A fitted model's guesses

1. Fd-3m LaRh2(100) on R-3m Cs2O(0001): ML-r2SCAN+rVV10 with HSE06 band edges (remark: this method failed a lab check) electron injection barrier 1.13 eV
2. BaAgP(0001) with a δ-NbN(100) overlayer: ML-r2SCAN+rVV10 with HSE06 band edges (remark: this method failed a lab check) electron injection barrier 0.97 eV
3. c-BN(110) with a Pd2B(101) overlayer: ML-r2SCAN+rVV10 with HSE06 band edges (remark: this method failed a lab check) electron injection barrier 2.92 eV
4. CaS(100) with a TaB(010) overlayer: ML-r2SCAN+rVV10 with HSE06 band edges (remark: this method failed a lab check) electron injection barrier 0.28 eV
5. Fd-3m LaMg2(110) on Fm-3m ZrO2(111): ML-r2SCAN+rVV10 with HSE06 band edges (remark: this method failed a lab check) electron injection barrier 0.65 eV
6. CdGeAs2(110) with a NbO(110) overlayer: ML-r2SCAN+rVV10 with HSE06 band edges (remark: this method failed a lab check) electron injection barrier 0.00 eV
7. OsAs2(101) with a SrTl(100) overlayer: ML-r2SCAN+rVV10 with HSE06 band edges (remark: this method failed a lab check) electron injection barrier 0.76 eV
8. AlGaN2(100) [wurtzite (11-20)] with a TiSe2(0001) overlayer: ML-r2SCAN+rVV10 with HSE06 band edges (remark: this method failed a lab check) electron injection barrier 3.07 eV